| Crystal | Theory | Shortest distance across [Å] |
|---|---|---|
| film of Cu$_{2}$O(111) on InGaAs$_{2}$(001) [zincblende (100)] | ML-r2SCAN+rVV10 | 2.04 |
| I-42d AgGaTe2(110) on P-3m1 TiS2(0001) | ML-r2SCAN+rVV10 | 2.94 |
| I4/mcm Ta2Ni(110) on I4/mmm MoSi2(001) | ML-r2SCAN+rVV10 | 2.38 |
| film of Sr(0001) on AlAs(100) | ML-r2SCAN+rVV10 | 3.01 |
| film of Cu$_{2}$HgGeS$_{4}$(001) on CaMoO$_{4}$(001) | ML-r2SCAN+rVV10 | 2.15 |
| film of monoclinic MoO$_{2}$(010) on Ti$_{3}$O(0001) | ML-r2SCAN+rVV10 | 1.97 |
| film of WN(10$\bar{1}$0) on AgGaTe$_{2}$(101) | ML-r2SCAN+rVV10 | 2.26 |
| film of CaO(100) on cubic GaN(100), fit 2 | ML-r2SCAN+rVV10 | 1.93 |
| film of ZrSi$_{2}$(021) on Co$_{2}$FeAl(110) | ML-r2SCAN+rVV10 | 2.19 |
| film of CuAl(10$\bar{1}$) on Mg$_{2}$Sn(110) | ML-r2SCAN+rVV10 | 2.58 |
| film of DyH$_{2}$(111) on PaAs$_{2}$(001) | ML-r2SCAN+rVV10 | 2.49 |
| film of MoSi$_{2}$(101) on ZrCoBi(100) | ML-r2SCAN+rVV10 | 2.23 |
| film of Ir$_{3}$Si(001) on SrTe(100) | ML-r2SCAN+rVV10 | 2.74 |
| I4/mmm Y2BiO2(101) on P-3m1 SrZn2P2(10-11) | ML-r2SCAN+rVV10 | 2.04 |
| film of Cu$_{3}$Sn(100) on MgAl$_{2}$O$_{4}$(111) | ML-r2SCAN+rVV10 | 2.09 |
| Fm-3m HoTe(100) on Pm-3m ScAl3(100) | ML-r2SCAN+rVV10 | 2.88 |
| film of Ag(111) on V$_{3}$Si(100) | ML-r2SCAN+rVV10 | 2.58 |
| film of La$_{2}$O$_{2}$S(0001) on CaIn$_{2}$P$_{2}$(0001), fit 2 | ML-r2SCAN+rVV10 | 2.21 |
| film of TmNiSb(110) on SiO$_{2}$(110) [I$\bar{4}$2d] | ML-r2SCAN+rVV10 | 2.02 |
| film of Ni$_{3}$P(100) on InTaO$_{4}$(010) | ML-r2SCAN+rVV10 | 1.92 |
| film of Al(110) on hexagonal MoTe$_{2}$(0001) | ML-r2SCAN+rVV10 | 2.91 |
| film of IrF$_{3}$(01$\bar{1}$2) on Y$_{2}$Ge$_{2}$O$_{7}$(101) | ML-r2SCAN+rVV10 | 1.93 |
| R-3m Sr3P2O8(0001) on Pnnm FeAs2(001) | ML-r2SCAN+rVV10 | 2.17 |
| film of SrF$_{2}$(111) on BaTe$_{3}$(100) | ML-r2SCAN+rVV10 | 2.82 |
| R-3 CaSnO3(10-14) on R-3c Al2O3(0001) | ML-r2SCAN+rVV10 | 1.75 |
| film of HfS$_{2}$(0001) on TiP$_{2}$S$_{6}$(100) | ML-r2SCAN+rVV10 | 3.17 |
| P-3m1 MgI2(0001) on F-43m AlP(100) | ML-r2SCAN+rVV10 | 3.26 |
| I41/amd Sn(100) on F-43m AlAs(110), fit 2 | ML-r2SCAN+rVV10 | 2.71 |
| film of Cu$_{15}$Si$_{4}$(110) on cubic LaAlO$_{3}$(110) | ML-r2SCAN+rVV10 | 1.85 |
| F-43m BP(110) on P63/mmc MoS2(0001) | ML-r2SCAN+rVV10 | 3.27 |
| Pa-3 CoS2(100) on Fm-3m Cu(111), fit 4 | ML-r2SCAN+rVV10 | 2.25 |
| film of TaN(10$\bar{1}$0) [P$\bar{6}$m2] on SrAgP(10$\bar{1}$2) | ML-r2SCAN+rVV10 | 2.25 |